Approximate values from a learned model for materials that may not exist (not simulated directly)

Y₄SnSbS₂ (P2/m); ML-r2SCAN+rVV10; reflectance (550 nm) 35.4 %
NbAlZnIn₄Pb₄ (I4̄3m); ML-r2SCAN; reflectance (550 nm) 69.8 %
MgAl₂ (Pmmn); ML-r2SCAN; reflectance (550 nm) 88.3 %
La₂Ni₄SnAs₃ (P4̄m2); ML-r2SCAN; reflectance (550 nm) 45.9 %
LaRu₂Cu₂C (P4/mmm); ML-r2SCAN; reflectance (550 nm) 51.2 %
Mg₂VAg₈ (P1); ML-r2SCAN; reflectance (550 nm) 69.7 %
Lu₆Sc₂Ti (I4/mmm); ML-r2SCAN; reflectance (550 nm) 50.1 %
KPtSi (P6₃/mmc); ML-r2SCAN; reflectance (550 nm) 54.0 %
La₈Zr₄Ga₂₁Pt₃ (P3̄m1); ML-r2SCAN; reflectance (550 nm) 56.5 %
Y2RuAg3Ga4 (P-4m2); ML-r2SCAN; reflectance (550 nm) 57.2 %
Ta₂NiAs₂ (P6₃mc); ML-r2SCAN; reflectance (550 nm) 48.2 %
Th₂Rh₃InAs₄ (P4̄m2); ML-r2SCAN; reflectance (550 nm) 47.7 %
SrLaAs (I4/mmm); ML-r2SCAN; reflectance (550 nm) 32.0 %
SrFeCuGe (F4̄3m); ML-r2SCAN; reflectance (550 nm) 49.1 %
Sr₂Cu₃AuBi₄ (P4̄m2); ML-r2SCAN; reflectance (550 nm) 48.9 %
CeNbGe (P4/nmm); ML-r2SCAN; reflectance (550 nm) 50.9 %